the Si0.59375Ge0.28125Sn0.125/Ge0.5Si0.5 heterojunction grown on Si0.5Ge0.5(001) was studied in ML-HSE06+SOC (remark: this method failed a lab check), where its electron barrier from the first layer into the second equals 0.1 eV.